Surrogate-model predictions

TiIr3(100)/Cu2ZnGeSe4(001) interface | estimated r2SCAN+rVV10 (remark: this method failed a lab check: work of separation) | work of separation 2.63 J/m2
ScRh3(100)/Ag2O3(010) interface | estimated r2SCAN+rVV10 (remark: this method failed a lab check: work of separation) | work of separation 8.37 J/m2
Fm-3m TiN(100) on P42/mnm TaO2(100) | estimated r2SCAN+rVV10 | work of separation 1.63 J/m2
Ba2OTe(001)/Rb2CaH4(001) interface | estimated r2SCAN+rVV10 | work of separation 0.2 J/m2
CuAl2(211)/TbTe(100) interface | estimated r2SCAN+rVV10 | work of separation 1.17 J/m2
P-3m1 HfS2(0001) on P4/nmm LaOF(101) | estimated r2SCAN+rVV10 | work of separation 0.35 J/m2
MgB2(10-10)/AgInS2(110) interface | estimated r2SCAN+rVV10 (remark: this method failed a lab check: work of separation) | work of separation 1.58 J/m2
Ni3Se2(10-11)/TiAl3(001) interface | estimated r2SCAN+rVV10 | work of separation 2.57 J/m2
Pm-3m HoMg(100) on P4/nmm SnO(001) | estimated r2SCAN+rVV10 (remark: this method failed a lab check: work of separation) | work of separation 1.56 J/m2
Cmcm ZrSi(001) on P63/mmc Ti(0001) | estimated r2SCAN+rVV10 | work of separation 3.82 J/m2
TaAs2(20-1)/CaMg2As2(10-11) interface | estimated r2SCAN+rVV10 (remark: this method failed a lab check: work of separation) | work of separation 0.83 J/m2
CuZn(110)/CrB-structured VB(111) | estimated r2SCAN+rVV10 (remark: this method has passed no lab check, and failed one on pairs that react) | work of separation 3.41 J/m2